Machine-learning estimates, not calculations

formula, space group, system, method, remark, result
beta-Ga2O3, C2/m, vacancy of Ga next to interstitial O, ML-HSE06, shallow levels aren't counted, 0/-1 thermodynamic level (from VBM) 1.78 eV
3C-SiC, -, complex of Ga at a Si site and substitutional In on the C sublattice, surrogate HSE06, -, binding energy (positive if they attract) (Ga_Si(-1) + In_C(+1) → Ga_Si–In_C(0)) 1.03 eV
wurtzite ZnO, P63mc, C_i interstitial beside indium at a zinc site, ML-predicted HSE06, -, equilibrium binding energy at mid-gap -0.46 eV
zinc-blende InP, F-43m, B on the In site next to a vacant P site, surrogate HSE06, -, "energy lowering upon pairing, B_In(0) + v_P(+1) → B_In–v_P(+1) 0.3 eV"
bixbyite In2O3, -, Sn at a site normally held by In directly beside the La-on-In substitution, estimated HSE06, -, binding energy (positive if they attract) (La_In(+1) + Sn_In(+1) → La_In–Sn_In(+2)) -0.14 eV
TiN, -, "vacancy-assisted Cu on N sites (with V_N), rock-salt", ML-estimated r2SCAN, -, migration energy 3.35 eV
α-Al2O3, -, "complex of an As atom occupying an Al site and an extra, interstitial O atom", ML-predicted HSE06, -, binding energy for As_Al(-2) + O_i(-2) → As_Al–O_i(-4) -0.27 eV
HfZrO4, Pc, "Fe on Zr's site next to Li on Zr's site, an ordered alloy", ML-estimated HSE06, -, energy released by the reaction Fe_Zr(-2) + Li_Zr(-3) → Fe_Zr–Li_Zr(-5) -0.7 eV
m-ZrO2, -, potassium atom occupying a zirconium site next to scandium in place of one zirconium atom, surrogate HSE06, -, stabilization energy of the pair in K_Zr(0) + Sc_Zr(-1) → K_Zr–Sc_Zr(-1) 0.69 eV
"In0.5Ga0.5As, with In and Ga in alternate (001) planes (the real alloy is mostly random)", -, complex of Ni at an interstitial site and the Te_As substitutional defect at nearest-neighbour separation, ML-predicted HSE06, -, binding energy of the complex formed via Te_As(+1) + Ni_i(0) → Te_As–Ni_i(+1) 0.07 eV
polar orthorhombic HfO2, -, Sn_Hf substitutional defect and Fe occupying one Hf site on neighbouring sites, estimated HSE06, -, binding energy (positive if they attract) (Fe_Hf(+1) + Sn_Hf(+1) → Fe_Hf–Sn_Hf(+2)) -0.01 eV
anatase TiO2, -, C_O-Sn_Ti pair, ML-HSE06, shallow levels aren't counted, ε(+6/+4) − E_V 2.37 eV
β-Si3N4, -, complex of Al at a Si site and a Zn atom occupying a Si site, surrogate HSE06, -, pair binding energy at total charge -3 -1.31 eV
wurtzite AlN, P63mc, one Mn atom in place of a host Al atom and an interstitial Ni atom side by side, ML-estimated HSE06, -, binding energy at E_F = mid-gap 1.13 eV
zinc-blende SiGe, -, "Ge vacancy with the Sc-on-Ge substitution as its nearest neighbour, an ordered alloy", ML-predicted HSE06, -, pair binding energy (Sc_Ge(-1) + v_Ge(0) → Sc_Ge–v_Ge(-1)) 0.7 eV
zinc-blende GaAs, -, interstitial Be atom paired with the C_i defect at nearest-neighbour distance, ML-HSE06, -, binding energy for Be_i(0) + C_i(0) → Be_i–C_i(0) 1.89 eV